Machine-learning estimates, not calculations

- beta-Si3N4 [P63/m], Mg on Si's site next to Sb on Si's site: ML-estimated DFT-HSE06 pairing energy (positive if bound) for neutral defects 4.39 eV